Estimates for ideal, clean interfaces

formula, theory, remark, result
tetragonal Ta2Se(001) on a tetragonal SnO2(100) substrate, surrogate r2SCAN+rVV10, this method failed a lab check: work of separation, work per unit area to separate the interface into two free surfaces 0.51 J/m^2
cubic BaSe(100) on a hexagonal ZnO(0001)A substrate, surrogate r2SCAN+rVV10, -, work per unit area to separate the interface into two free surfaces 0.98 J/m^2
R-3c Ga2O3(10-11) on P63/mmc BaNiO3(11-20), surrogate r2SCAN+rVV10, -, work per unit area to separate the interface into two free surfaces 1 J/m^2
cubic TiIr3(110) on a tetragonal Zr3Ge(100) substrate, surrogate r2SCAN+rVV10, -, work per unit area to separate the interface into two free surfaces 5.54 J/m^2
tetragonal Pt2Si(101) on a trigonal Sc2C(01-11) substrate, surrogate r2SCAN+rVV10, -, work per unit area to separate the interface into two free surfaces 3.02 J/m^2
trigonal PtSe2(0001) on a cubic Na2Se(110) substrate, surrogate r2SCAN+rVV10, this method failed a lab check: work of separation, work per unit area to separate the interface into two free surfaces 0.35 J/m^2
film of Sr(001) on MgF2(101), surrogate r2SCAN+rVV10, this method failed a lab check: a work of adhesion's change between two substrates, reversible work per unit area to separate the interface into two free surfaces 0.54 J/m^2
film of Co(0001) on CaTiO3(001), surrogate r2SCAN+rVV10, this method failed a lab check: a work of adhesion's change between two substrates, reversible work per unit area to separate the interface into two free surfaces 1.22 J/m^2
P6/mmm YSi2(10-10) on Cmc21 Bi2SiO5(100), surrogate r2SCAN+rVV10, this method failed a lab check: work of separation, work per unit area to separate the interface into two free surfaces 1.86 J/m^2
face-centered cubic Au(110) on a rhombohedral KYS2(0001) substrate, surrogate r2SCAN+rVV10, this method failed a lab check: work of separation, work per unit area to separate the interface into two free surfaces 0.43 J/m^2
hexagonal LaGa2(0001) on an orthorhombic V2B3(111) substrate, surrogate r2SCAN+rVV10, -, work per unit area to separate the interface into two free surfaces 2.74 J/m^2
Al(001) on Nb2O5(100) (B-type pentoxide structure), surrogate r2SCAN+rVV10, this method failed a lab check: a work of adhesion's change between two substrates, reversible work per unit area to separate the interface into two free surfaces 1.27 J/m^2
Pm-3m ScF3(110) on P-4m2 InGaSb2(100) [zincblende (110)], surrogate r2SCAN+rVV10, -, work per unit area to separate the interface into two free surfaces 0.47 J/m^2
P-Ti3AlC(100) on a pyrite-type PdAs2(100) substrate, surrogate r2SCAN+rVV10, -, work per unit area to separate the interface into two free surfaces 2.97 J/m^2
hexagonal Sr(10-10) on a L12 Ni3Si(111) substrate, surrogate r2SCAN+rVV10, -, work per unit area to separate the interface into two free surfaces 2.25 J/m^2
cubic YZn(100) on an orthorhombic LaOS(110) substrate, surrogate r2SCAN+rVV10, this method failed a lab check: work of separation, work per unit area to separate the interface into two free surfaces 2.97 J/m^2
tetragonal BaAu2O4(112) on a cubic SrTe(100) substrate, surrogate r2SCAN+rVV10, -, work per unit area to separate the interface into two free surfaces 1.5 J/m^2
delafossite PtCoO2(01-12) on an orthorhombic SrSn(001) substrate, surrogate r2SCAN+rVV10, -, work per unit area to separate the interface into two free surfaces 1.61 J/m^2
hexagonal TiSe(10-10) on a cubic Mo3Ga(100) substrate, surrogate r2SCAN+rVV10, -, work per unit area to separate the interface into two free surfaces 2.62 J/m^2
cubic YZn(110) on a cubic ZrB12(100) substrate, surrogate r2SCAN+rVV10, -, work per unit area to separate the interface into two free surfaces 3.68 J/m^2
film of Y(0001) on C54-type TiSi2(111), surrogate r2SCAN+rVV10, "this method has passed no lab check, and failed one on pairs that react", reversible work per unit area to separate the interface into two free surfaces 2.94 J/m^2
monoclinic HgCdO2(11-1) on a rhombohedral RbSmO2(10-11) substrate, surrogate r2SCAN+rVV10, -, work per unit area to separate the interface into two free surfaces 0.91 J/m^2
orthorhombic GdScO3(110) on a trigonal SiO2(10-10) substrate, surrogate r2SCAN+rVV10, -, work per unit area to separate the interface into two free surfaces 2.48 J/m^2
trigonal TiTe2(0001) on a rhombohedral Ca2PI(0001) substrate, surrogate r2SCAN+rVV10, this method failed a lab check: work of separation, work per unit area to separate the interface into two free surfaces 0.14 J/m^2